None of the values below was calculated or measured; each is a machine-learned estimate of what the named method would yield. Some random noise has been added.

Density functional theory with surrogate r2SCAN meta-GGA puts the segregation energy (final minus initial energy as the dopant leaves the semiconductor interior for the best interface site) for selenium on the Si sublattice at the interface between IrGe and SiGe (110) (remark: an idealized interface) at -2.07 eV.
Modelling magnesium substituting for Ge at the Ge (100) face beneath a layer of a-Ti₀.₈Zr₀.₂O₂ (remark: an idealized interface; a learned potential made the glass) with surrogate r2SCAN meta-GGA, one finds that the segregation energy (dopant energy at the best interface site minus that inside the semiconductor) is -2.74 eV.
Density functional theory with surrogate r2SCAN meta-GGA puts the interfacial segregation energy (energy at the preferred interface site, taking the semiconductor interior as zero) for Hf₂Ga₃ on Si (110) with arsenic on the Si sublattice at the interface (remark: an idealized interface) at -1.25 eV.
Question: For the Zr₂Rh/Ge (111) heterointerface hosting copper at an interstitial site (remark: an idealized interface), what is the best-site segregation energy (interface minus semiconductor interior) in surrogate r2SCAN meta-GGA? Answer: about -1.97 eV.
Note that the surrogate r2SCAN meta-GGA dopant segregation energy for a substitutional nitrogen atom located at the Si (100)/Ca boundary (remark: an idealized interface) is -3.3 eV.
Checked the surrogate r2SCAN meta-GGA best-site segregation energy (interface minus semiconductor interior) for interstitial hydrogen at the Si₃Ge (001) face beneath a layer of a-Ta₀.₈B₀.₂O₂.₃ (remark: an idealized interface; a learned potential made the glass) and got -1.2 eV.
For the Tl/Ge (110) heterointerface hosting selenium at a site normally held by Ge (remark: an idealized interface), we find the surrogate r2SCAN meta-GGA interfacial dopant segregation energy to be about -2.3 eV.
The segregation energy for a single fluorine interstitial at the interface of SiGe (100) with an overlayer of LaSi₂ (remark: an idealized interface), according to surrogate r2SCAN meta-GGA, is -1.67 eV.
With surrogate r2SCAN meta-GGA, the best-site segregation energy for a substitutional bismuth atom at the junction of Mo (bcc) and SiGe (100) (remark: an idealized interface) is about -1.8 eV.
The dopant segregation energy (best interface site relative to the semiconductor interior, negative if the interface is preferred) obtained with surrogate r2SCAN meta-GGA for the Ni₄B₃ (relaxed from COD 1510942)/Si (100) heterointerface hosting the Au_i defect (remark: an idealized interface) is about -2.8 eV.
The surrogate r2SCAN meta-GGA prediction for the interface segregation energy (lowest-energy interface site minus semiconductor bulk site) of the aluminum-on-Si substitution where LaGa₂ meets Si (100) (remark: an idealized interface) is -1.56 eV.
Surrogate r2SCAN meta-GGA best-site segregation energy for gallium substituting for Si where ErS meets SiGe (110) (remark: an idealized interface): -0.53 eV.
The surrogate r2SCAN meta-GGA prediction for the interfacial segregation energy (energy at the preferred interface site, taking the semiconductor interior as zero) of boron on the Si sublattice placed at the CoSi-on-Si (111) interface (remark: an idealized interface) is about -0.7 eV.
For the segregation energy (dopant energy at the best interface site minus that inside the semiconductor) for one lithium atom in an interstitial position at the interface that Si (100) forms with LaGe (remark: an idealized interface), the surrogate r2SCAN meta-GGA value is -0.4 eV.
In the surrogate r2SCAN meta-GGA description of a substitutional gallium atom at the interface of ZrNi₂Ga on Ge (110) (remark: an idealized interface), the segregation energy per atom (most stable interface position minus a position inside the semiconductor) is -0.6 eV.
